Approximate values from a learned model (not simulated directly):

We ran ML-r2SCAN+rVV10 on an orthorhombic HfGeTe$_4$(010)/orthorhombic ScGe$_2$(010) stack (remark: this method failed a lab check) and found that its work of separation per unit area is 0.98 J/m².
We ran ML-DFT-r2SCAN on CaHf4In31BiN38 (space group C2/m) and found that its B$_0$ is 174 GPa.
When glassy Hf-Ta-Nb-O (cation ratio Hf:Ta:Nb = 40:32:28) is calculated with ML-r2SCAN+rVV10 (remark: a learned potential made the glass), the density is 7.21 g/cm^3.
When a dilute substitutional Te dopant (TeZn) in zinc metal (Zn) (space group P6$_3$/mmc, No. 194) is calculated with ML-r2SCAN+rVV10, the ΔH$_{sol}$ (elemental solute reference) is 0.89 eV.